Predictions of a model fitted to DFT for real and hypothetical materials.

[ML-r2SCAN+rVV10] CaZrO₃(001)–Al(001) interface (remark: this method failed a lab check): work of interfacial separation per unit area = 1.32 J m⁻²
[ML-r2SCAN+rVV10] Ti-terminated Ti₅Si₃(101̄1)–CuAu(101) interface (remark: this method failed a lab check): work of interfacial separation per unit area = 3.23 J m⁻²
[ML-r2SCAN+rVV10] Mo₂C(111)–Rh(001) interface (remark: this method failed a lab check): work of interfacial separation per unit area = 4.59 J m⁻²
[ML-r2SCAN+rVV10] KCl(110)–Al(001) interface (remark: this method failed a lab check): work of interfacial separation per unit area = 0.29 J m⁻²